Approximate values from a learned model for known or invented materials (not first-principles results)

compound	symmetry	system	method	remark	result
Tl2Hg3S4	C2/c	V_Tl, under the most favorable growth conditions for the defect	ML-r²SCAN+rVV10 with HSE06 band edges	further charges may be stable	formation energy with Fermi level in mid gap 0.37 eV
Ba3Ge4Se	I4/mcm	H_i	an ML model of the study of a defect (r²SCAN+rVV10, against HSE06's band edges)	further charges may be stable	defect's formation energy in mid-gap, under the growth that favours it 1.04 eV